Estimated by a model fitted to DFT

With surrogate r2SCAN+rVV10, we obtain for P4/mmm CoPt(001) on R-3m Sb2Te3(0001) (remark: this method failed a lab check: work of separation) a work of separation of 2.23 J/m2.
Calculations on hexagonal palladium silicide (10-10) grown on hexagonal tantalum diboride (0001) with surrogate r2SCAN+rVV10 yield a work of separation of 4.09 J/m2.
With surrogate r2SCAN+rVV10, we obtain for cubic aluminum arsenide (110) grown on tetragonal strontium tungstate (001) a work of separation of 0.95 J/m2.
Calculations on cubic indium phosphide (111)A grown on trigonal lanthanum oxysulfide (0001) with surrogate r2SCAN+rVV10 yield a work of separation of 1.08 J/m2.
Calculations on Fm-3m ZrB12(110) on Pm-3m LaAlO3(110) with surrogate r2SCAN+rVV10 (remark: this method failed a lab check: work of separation) yield a work of separation of 2.22 J/m2.
With surrogate r2SCAN+rVV10, we obtain for CsCl-type YbIn(100) grown on cubic calcium oxide (100) (remark: this method failed a lab check: work of separation) a work of separation of 0.8 J/m2.
With surrogate r2SCAN+rVV10, we obtain for titanium(0001) bonded to Al-terminated aluminum diboride (0001) (aluminium diboride type) (remark: this method has passed no lab check, and failed one on pairs that react) a work of separation of 4.19 J/m2.
With surrogate r2SCAN+rVV10, we obtain for Pm-3m ThRh3(110) on P63/mmc Ta2GaC(0001) a work of separation of 5.55 J/m2.
With surrogate r2SCAN+rVV10, we obtain for tetragonal dimolybdenum boride (211) grown on hexagonal SrIn2P2(0001) (remark: this method failed a lab check: work of separation) a work of separation of 2.31 J/m2.
Calculations on cubic SrTl(111) grown on hexagonal Pt2Ge(11-21) with surrogate r2SCAN+rVV10 yield a work of separation of 2.15 J/m2.
Calculations on I41md TaAs(101) on R-3m TlBiTe2(0001) with surrogate r2SCAN+rVV10 (remark: this method failed a lab check: work of separation) yield a work of separation of 0.68 J/m2.
Calculations on CrB-type tantalum monoboride (010) grown on cubic TiW(111) [bcc (111)] with surrogate r2SCAN+rVV10 yield a work of separation of 5.29 J/m2.
Calculations on tetragonal tin monoxide (001) grown on spinel zinc rhodium oxide (100) with surrogate r2SCAN+rVV10 yield a work of separation of 1.38 J/m2.
Calculations on R-3m Sb(0001) on P-3m1 BaMg2P2(0001) with surrogate r2SCAN+rVV10 (remark: this method failed a lab check: work of separation) yield a work of separation of 0.62 J/m2.
Calculations on orthorhombic SrSn(010) grown on trigonal strontium metaantimonate (11-20) with surrogate r2SCAN+rVV10 (remark: this method failed a lab check: work of separation) yield a work of separation of 1.67 J/m2.
With surrogate r2SCAN+rVV10, we obtain for cubic Mo3Ga(111) grown on orthorhombic strontium zinc oxide (001) (remark: this method failed a lab check: work of separation) a work of separation of 2.4 J/m2.